Machine-learning estimates, not calculations

According to estimated r²SCAN+rVV10, Ni<sub>3</sub>Si(111) [Pm-3m]/Na<sub>2</sub>Se(111) [Fm-3m] (remark: this method failed a lab check: work of separation) has a work of interfacial separation of 0.7 J/m². According to estimated r²SCAN+rVV10, Ga(111) [Cmce]/Sr<sub>2</sub>NBr(10-14) [R-3m] (remark: this method failed a lab check: work of separation) has a work of interfacial separation of 1.32 J/m².